These notes report only estimates from a machine-learned model of what the named methods would give, not calculations or measurements. Some random noise has been added.

Density functional theory with ML-predicted HSE06 puts the complex binding energy (neutral defects, isolated defects minus complex) for the Ru_{i}–Y_{Zn} pair in wurtzite zinc(II) oxide (P63mc, #186) at 0.0 eV.
With the ML-predicted HSE06 functional, the E_bind (neutral defects, positive if bound) for the magnesium–zirconium complex (Mg_Al–Zrᵢ) in 2H-AlN works out to 6.5 eV.
This section concerns monolayer WSe$_{2}$ containing As on the Se sublattice and an added Ru atom on top of the layer as nearest neighbours, whose pairing energy (isolated neutral defects minus neutral pair, positive if bound) in ML-predicted HSE06 is about 1.7 eV.
With ML-predicted HSE06, the pairing energy (isolated neutral defects minus neutral pair, positive if bound) for the first-neighbour pair formed by a single Pd adatom and O occupying one S site in monolayer WS$_{2}$ is 0.8 eV.
The ML-predicted HSE06 result for the pairing energy (neutral defects, positive means attraction) of a defect pair of an oxygen-site vacancy and a manganese interstitial in anatase (TiO2) is about -0.1 eV.
Based on ML-predicted HSE06, the pairing energy for neutral defects (energy cost of separating the pair) for Mg at the Y position paired with a Pt interstitial in cubic yttria (Ia-3) is estimated at about 4.9 eV.
What does ML-predicted HSE06 give for the Eb (isolated defects minus complex) for neutral pair from neutral constituents of the Pt-Na pair (Ptᵢ–Naᵢ) in quartz-type GeO₂? 2.1 eV.
Using ML-predicted HSE06, we find that the binding energy E_b for neutral pair from neutral constituents (energy released on pairing) for vanadium in an interstitial position neighboring a C interstitial in 4H-silicon carbide is 2.1 eV.
The ML-predicted HSE06 result for the pair binding energy (neutral defects, energy cost of separating the pair) of a complex of a vacancy on the C sublattice and a Sr dopant on a Si site (VC–SrSi) in 3C-carborundum (F-43m) is 4.7 eV.
Within ML-predicted HSE06, the E_b for neutral defects (positive if bound) for interstitial Al next to interstitial Ru in theta-Al2O3 (C2/m) comes to 1.14 eV.
The association energy (neutral pair from neutral constituents, positive means attraction) that ML-predicted HSE06 assigns to a pair made of an interstitial Ta atom and Be replacing Y in cubic Y2O3 is 6.94 eV.
In the ML-predicted HSE06 description of the W adatom next to the Mo adatom in monolayer WS$_{2}$, the pair stabilization energy (energy saved by combining two neutral defects into a neutral complex) is 1.9 eV.
